The following values are all machine-learning estimates of the named functional's results, rather than calculations or measurements. Some random noise has been added.

Applied to the complex formed when the platinum interstitial joins a vacancy decorated with four S on adjacent substitutional sites in diamond cubic Si (Fd-3m) (remark: all defects neutral), estimated HSE06 gives the interstitial-to-cluster binding energy as 1.06 eV.
The incremental interstitial binding energy for the complex formed when the Li_i defect joins the vacancy-dopant cluster B4V in diamond cubic Si (Fd-3m) (remark: all defects neutral), according to estimated HSE06, is 1.79 eV.
The estimated HSE06 functional places the binding energy (neutral defects, positive = bound) for a complex of Cd on a lattice site and interstitial W in Si at about 1.99 eV.
If you need the attachment energy (one extra neutral interstitial joining a neutral cluster, positive if bound) for the complex formed when the Cr_i defect joins a vacancy with one Be on neighbouring lattice sites in elemental silicon, estimated HSE06 gives 2.84 eV.
In the case of the Fe_Ge-Co_Ge associate in zincblende Si0.5Ge0.5 (modeled as an ordered alloy), the pairing energy for neutral defects (energy released on pairing) from estimated HSE06 is 0.7 eV.
